# Output of a DFT surrogate for materials that may not exist

According to ML-r²SCAN+rVV10, Ba2ScAg3Sb4 (space group P-4m2) has a free-carrier plasma frequency of 3.92 eV.
According to ML-r2SCAN meta-GGA, Zr4Co3Zn (space group Pmm2) has a G of 37.5 GPa.
According to ML-r²SCAN+D3, amorphous Te-Si-Se (17 at.% Si and 10 at.% Se, balance Te) (remark: a learned potential made the glass) has a per-atom formation energy of 0.01 eV/atom.
According to ML-r²SCAN+rVV10, I4/mcm Mo5Si3(110) on I4/m Ti5Se4(100) (remark: this method failed a lab check) has an ideal work of separation (W_sep) of 1.78 J m-2.
At the ML-r²SCAN+rVV10 with HSE06 band edges level, the Ag(111)/1L MoSe2 junction (remark: this method failed a lab check) shows an n-type Schottky barrier height of 0.46 eV.
According to ML-r2SCAN meta-GGA, Sc3Ru3Sn2Ge (space group P-62m) has a free-carrier plasma frequency of 3.01 eV.
According to ML-r²SCAN+rVV10, Rb5SnBi9S18 (space group Pnma) has a heat of formation of -0.75 eV/atom.
According to ML-r2SCAN meta-GGA, the (001) TlBe11Te8S4 surface (space group P1) has a surface energy of 0.33 J m-2.